Estimated by a model fitted to DFT

Within ML-predicted HSE06 hybrid DFT, the gold-selenium pair (Au_Ge–Se_Ge) in zinc blende SiGe (ordered alloy phase) is found to have an association energy (neutral defects, positive means attraction) of 1.59 eV.
Within ML-predicted HSE06 hybrid DFT, the calcium-copper pair (Ca_Si–Cu_i) in α-quartz SiO2 in P3221, No. 154 is found to have an association energy (Ca_Si^{×} + Cu_i^{••} → (Ca_Si-Cu_i)^{••}, positive means attraction) of 1.98 eV.